CaScAuSe3 (space group P21/m)
functional: ML-r2SCAN
bulk over shear modulus: 2.32

Sr2RhZn3Ge4 (space group P-4m2)
functional: ML-r2SCAN
bulk over shear modulus: 2.60

IrZrSi (space group I4/mmm, #139)
functional: ML-r2SCAN
bulk over shear modulus: 1.85

Y8GeTe4S3 (space group R-3m)
functional: ML-r2SCAN+rVV10
bulk over shear modulus: 1.64

Bi4Mg2ScSr (space group I4mm, #107)
functional: ML-r2SCAN+rVV10
bulk over shear modulus: 1.82

Ni9Ba2B6 (space group R-3c, #167)
functional: ML-r2SCAN
bulk over shear modulus: 2.52

PdSSe (space group P2_13, #198)
functional: ML-r2SCAN
bulk over shear modulus: 3.53

Sr2Ir2In3 (space group C2/m)
functional: ML-r2SCAN
bulk over shear modulus: 2.16

Cd3Mg3SrBa2 (space group Cm, #8)
functional: ML-r2SCAN
bulk over shear modulus: 2.22

Zn2Ni2La3 (space group C2/m, #12)
functional: ML-r2SCAN
bulk over shear modulus: 3.80

CuHgO2 (space group R-3m)
functional: ML-r2SCAN+U
bulk over shear modulus: 4.93

W2O11P2 (space group P2_1/m, #11)
functional: ML-r2SCAN
bulk over shear modulus: 1.28